ML estimates for known or invented materials (not simulated directly):

With ML-r²SCAN+rVV10, we obtain for AuSn$_2$Te (R-3m) an ε″ (interband, 1.5 eV) of 38.5.
With ML-r2SCAN, we obtain for CuIn3Si2 (P-3m1) an ε″ (interband, 1.5 eV) of 32.2.
Calculations on TaZr$_5$C$_6$ (C2/m) with ML-r2SCAN yield an ε″ (interband, 1.5 eV) of 11.5.
With ML-r2SCAN, we obtain for Sc2PdBe (C2) an ε″ (interband, 1.5 eV) of 21.3.
With ML-r2SCAN, we obtain for In3NbRu2 (P4/mmm) an ε″ (interband, 1.5 eV) of 25.6.
Calculations on Ti$_5$Ga$_6$MoPt$_5$ (P4mm) with ML-r2SCAN yield an ε″ (interband, 1.5 eV) of 31.5.
With ML-r2SCAN, we obtain for In$_6$ZnSb$_2$ (P-62m) an ε″ (interband, 1.5 eV) of 51.7.
Calculations on K$_3$Au$_2$ (P4$_2$/mnm) with ML-r2SCAN yield an ε″ (interband, 1.5 eV) of 7.0.
With ML-r2SCAN, we obtain for Sc$_5$RuLa$_4$ (P4/mmm) an ε″ (interband, 1.5 eV) of 26.0.
With ML-r2SCAN, we obtain for HoPdZn (P-62m) an ε″ (interband, 1.5 eV) of 18.2.
Calculations on Zr$_{20}$Fe$_9$Pt (Cmmm) with ML-r2SCAN yield an ε″ (interband, 1.5 eV) of 31.3.
With ML-r2SCAN, we obtain for BaPd$_2$Cu$_3$ (C2/m) an ε″ (interband, 1.5 eV) of 19.1.
Calculations on Co$_2$Zn (I4/mmm) with ML-r2SCAN yield an ε″ (interband, 1.5 eV) of 20.4.
Calculations on Zn$_3$InSn$_2$ (Cmcm) with ML-r2SCAN yield an ε″ (interband, 1.5 eV) of 43.0.
With ML-r2SCAN, we obtain for La$_2$PdCu$_4$Ge$_3$ (P-4m2) an ε″ (interband, 1.5 eV) of 20.1.
With ML-r2SCAN, we obtain for YCa$_2$Rh (Cmcm) an ε″ (interband, 1.5 eV) of 17.5.